1. monolayer PdS2 on Mo(110): ML-r2SCAN+rVV10 with HSE06 band edges (remark: this method failed a lab check) electron barrier 1.07 eV
2. ML BiOCl supported on W(110): ML-r2SCAN+rVV10 with HSE06 band edges (remark: this method failed a lab check) electron barrier -0.41 eV